Estimated by a model fitted to DFT

NaCl-type NaI (100) on cubic SiC2N4 (110) | ML-r2SCAN+rVV10 | ideal work of separation 0.18 J/m²
C49-type HfSi2 (111) covered by Ir (111) | ML-r2SCAN+rVV10 (remark: this method has passed no lab check, and failed one on pairs that react) | ideal work of separation 4.54 J/m²
tetragonal BaCu2O2 (001) on rhombohedral NaYS2 (10-14) | ML-r2SCAN+rVV10 | ideal work of separation 1.53 J/m²
CrSi2-type TaGe2 (10-11) on hexagonal close-packed Os (0001) | ML-r2SCAN+rVV10 | ideal work of separation 3.94 J/m²
cubic Nb3Pt (110) on tetragonal Ir3Si (110) | ML-r2SCAN+rVV10 | ideal work of separation 6.15 J/m²
hexagonal Si3N4 (10-10) on tetragonal BiOCl (001) | ML-r2SCAN+rVV10 | ideal work of separation 0.5 J/m²
trigonal Ni2In3 (10-10) on rhombohedral Ca2AsI (0001) | ML-r2SCAN+rVV10 (remark: this method failed a lab check: work of separation) | ideal work of separation 0.34 J/m²
monoclinic TiO (20-1) on tetragonal Ba2ZrO4 (001) | ML-r2SCAN+rVV10 (remark: this method failed a lab check: work of separation) | ideal work of separation 1.33 J/m²
cubic LaRh2 (100) on cubic CdS (100) | ML-r2SCAN+rVV10 (remark: this method failed a lab check: work of separation) | ideal work of separation 1.96 J/m²
Si-terminated W5Si3-type W5Si3 (110) covered by Au (001) | ML-r2SCAN+rVV10 (remark: this method has passed no lab check, and failed one on pairs that react) | ideal work of separation 2.35 J/m²
hexagonal MoP (10-11) on tetragonal Hf2Si (101) | ML-r2SCAN+rVV10 | ideal work of separation 4.08 J/m²
B35 CoSn (20-21) on hexagonal Mg (10-10) | ML-r2SCAN+rVV10 | ideal work of separation 1.77 J/m²
R32 Ni3Se2(01-12) on P213 FeSi(110) | ML-r2SCAN+rVV10 (remark: this method failed a lab check: work of separation) | ideal work of separation 2.41 J/m²
cubic TiPtGe (110) on t-ZrO2 (100) | ML-r2SCAN+rVV10 | ideal work of separation 1.97 J/m²
monoclinic Ag2SiS3 (10-1) on cubic Ag2MoO4 (111) | ML-r2SCAN+rVV10 | ideal work of separation 0.67 J/m²
half-Heusler YPtSb (110) on tetragonal Na2HgO2 (001) | ML-r2SCAN+rVV10 | ideal work of separation 0.91 J/m²
hexagonal AlB2 (0001) on orthorhombic Nb2C (201) | ML-r2SCAN+rVV10 | ideal work of separation 4.32 J/m²
SiC (111)A [F-43m] on rhombohedral KPrO2 (0001) | ML-r2SCAN+rVV10 | ideal work of separation 0.66 J/m²
TiAl3-type NbGa3 (001) on cubic Fe (110) | ML-r2SCAN+rVV10 | ideal work of separation 3.77 J/m²
MgCu2-type HfMo2 (100) on cubic SrTiO3 (100) | ML-r2SCAN+rVV10 (remark: this method failed a lab check: work of separation) | ideal work of separation 3.14 J/m²
stannite-type Cu2CdGeTe4 (001) on half-Heusler LiAlGe (110) | ML-r2SCAN+rVV10 | ideal work of separation 0.8 J/m²
cubic AlAs (100) on tetragonal Ba2HfS4 (001) | ML-r2SCAN+rVV10 | ideal work of separation 0.82 J/m²
cubic TiN (100) on tetragonal W2B (101) | ML-r2SCAN+rVV10 | ideal work of separation 2.61 J/m²
Fddd BaAu2P4(001) on P-43m Cu3TaSe4(110) | ML-r2SCAN+rVV10 | ideal work of separation 0.91 J/m²